Surrogate-model predictions for materials that may not exist (not calculations):

| Formula | Symmetry | Method | Average volume per atom [Å^3/atom] |
|---|---|---|---|
| Na2LiScTe2 | Ibam | ML-r²SCAN | 27.4 |
| VCo$_8$As$_2$Pd$_9$ | F$\bar{4}$3m, #216 | ML-r²SCAN | 13.5 |
| Bi2NbO4 | P1 | ML-r2SCAN+U+rVV10 | 16.9 |
| Ca$_2$ThZrO$_6$ | P2$_1$/c, #14 | ML-r²SCAN | 14.1 |
| LaGeSe4 | P21/m | ML-r2SCAN+D4 | 27.8 |
| La$_5$Al$_4$Ni$_3$Au | P1, #1 | ML-r²SCAN | 22.7 |
| Lu$_6$HgRh$_{12}$ | R$\bar{3}$, #148 | ML-r2SCAN+rVV10 | 17.0 |
| Zr$_2$ZnSb$_3$ | P$\bar{4}$m2, #115 | ML-r²SCAN | 22.7 |
| FeZrPaO$_6$ | P$\bar{3}$1c, #163 | ML-r2SCAN+U | 12.5 |
| CoSbTe$_2$I | C2/m, #12 | ML-r2SCAN+rVV10 | 28.8 |
| Mg$_5$Zr$_{12}$Ta$_2$Nb$_4$ | Cmmm, #65 | ML-r2SCAN+rVV10 | 21.5 |
| CaCr3Sb4 | Fmmm | ML-r²SCAN | 23.3 |
| La$_2$Ti$_3$O$_9$ | P2$_1$/m, #11 | ML-r²SCAN | 12.6 |
| C$_7$H$_4$O$_3$Pb | P2$_1$/c, #14 | ML-r2SCAN+rVV10 | 10.8 |
| Ba$_3$Sb$_2$(PO$_4$)$_4$ | P$\bar{1}$, #2 | ML-r2SCAN+U | 15.6 |
| CaZnTaO$_6$ | P$\bar{3}$1c, #163 | ML-r2SCAN+U | 12.6 |